{"formula": "amorphous Ge13Se75Te12", "xc": "ML-r2SCAN+D3", "remark": "a learned potential made the glass", "per-atom formation energy [eV/atom]": -0.02}
{"formula": "amorphous Ge20Si15Te65", "xc": "ML-r2SCAN+D3", "remark": "a learned potential made the glass", "per-atom formation energy [eV/atom]": 0.05}
{"formula": "amorphous Si29Ta29Al28La14 oxide", "xc": "ML-DFT (r2SCAN)", "remark": "a learned potential made the glass", "per-atom formation energy [eV/atom]": -3.12}
{"formula": "amorphous Ge14Te86", "xc": "ML-r2SCAN+D3", "remark": "a learned potential made the glass", "per-atom formation energy [eV/atom]": 0.09}
{"formula": "amorphous Si55Al45 oxynitride with 33% N", "xc": "ML-DFT (r2SCAN)", "remark": "a learned potential made the glass", "per-atom formation energy [eV/atom]": -2.31}
{"formula": "amorphous Si53Sc25Ta22 oxide", "xc": "ML-DFT (r2SCAN)", "remark": "a learned potential made the glass", "per-atom formation energy [eV/atom]": -3.08}
{"formula": "amorphous As47Ti37Y16 oxide", "xc": "ML-DFT (r2SCAN)", "remark": "a learned potential made the glass", "per-atom formation energy [eV/atom]": -2.58}
{"formula": "amorphous Si26Ga11S63", "xc": "ML-r2SCAN+D3", "remark": "a learned potential made the glass", "per-atom formation energy [eV/atom]": -0.60}
{"formula": "amorphous Ga10Sb11Se67Si12", "xc": "ML-r2SCAN+D3", "remark": "a learned potential made the glass", "per-atom formation energy [eV/atom]": -0.34}
{"formula": "amorphous Si86Al14 oxynitride with 30% N", "xc": "ML-DFT (r2SCAN)", "remark": "a learned potential made the glass", "per-atom formation energy [eV/atom]": -2.28}
{"formula": "amorphous As9Ge27S48Te16", "xc": "ML-r2SCAN+D3", "remark": "a learned potential made the glass", "per-atom formation energy [eV/atom]": -0.15}
{"formula": "amorphous As30Se7Si37Te26", "xc": "ML-r2SCAN+D3", "remark": "a learned potential made the glass", "per-atom formation energy [eV/atom]": 0.00}
{"formula": "amorphous As33S46Si6Te15", "xc": "ML-r2SCAN+D3", "remark": "a learned potential made the glass", "per-atom formation energy [eV/atom]": -0.11}
{"formula": "amorphous Si0.69Mg0.22La0.09O1.735", "xc": "ML-DFT (r2SCAN)", "remark": "a learned potential made the glass", "per-atom formation energy [eV/atom]": -2.99}
{"formula": "amorphous Ge41Se14Te45", "xc": "ML-r2SCAN+D3", "remark": "a learned potential made the glass", "per-atom formation energy [eV/atom]": 0.01}
{"formula": "amorphous Si0.49Ta0.31Al0.2O2.055", "xc": "ML-DFT (r2SCAN)", "remark": "a learned potential made the glass", "per-atom formation energy [eV/atom]": -2.95}